Estimated by a model fitted to DFT

Compound  Functional  Remark  W_sep [J/m2]
Fm-3m Ca (111)/Pm-3m Cu3Au (111)  ML-r2SCAN+rVV10  -  2.29
thortveitite-type Y2Si2O7 (110)–CuPd (110) interface  ML-r2SCAN+rVV10  this method failed a lab check: a work of adhesion's change between two substrates  1.08
P63/mmc NbSe2 (0001)/Imma Zn2SnO4 (101) [spinel (111)]  ML-r2SCAN+rVV10  this method failed a lab check: work of separation  0.7
Fm-3m Ag(100) on I41/amd Sn(110)  ML-r2SCAN+rVV10  -  1.62
P-62m TaN(10-10) on Pnma PdSi(011)  ML-r2SCAN+rVV10  -  2.97
Pm-3m TmAu(100) on Fd-3m Bi2Ru2O7(100)  ML-r2SCAN+rVV10  -  4.47
Pnma Ir2Si (001)/R-3m Sr2NBr (0001)  ML-r2SCAN+rVV10  this method failed a lab check: work of separation  0.45
R-3m AgInO2(01-12) on Fm-3m MgO(100)  ML-r2SCAN+rVV10  -  0.93
Pnma SrGd2O4(100) on F-43m BAs(111)B  ML-r2SCAN+rVV10  -  1.41
F-43m BeS (110)/R-3m KTbS2 (10-14)  ML-r2SCAN+rVV10  -  0.35
Pbcn BiVO4(010) on I4/mmm Ba2ZrO4(110)  ML-r2SCAN+rVV10  -  1.23
P21/m ZrTe3 (10-1)/Fddd TiSi2 (111)  ML-r2SCAN+rVV10  -  0.84
Pm-3n Nb3Pt (100)/Pnma Ni2Si (100)  ML-r2SCAN+rVV10  -  4.66
Pm-3n Nb3Ge (110)/Cmcm La3TaO7 (100)  ML-r2SCAN+rVV10  this method failed a lab check: work of separation  1.87
F-43m LiAlSi (100)/Pa-3 RuSe2 (100)  ML-r2SCAN+rVV10  -  2.07
F-43m CdTe (100)/P21/c HfO2 (11-1)  ML-r2SCAN+rVV10  -  0.47